Approximate values from a learned model (not simulated directly)

compound, symmetry, functional, estimated bandgap energy [eV]
Sr2GeHgO4, P4/mmm, ML-r2SCAN, 0.3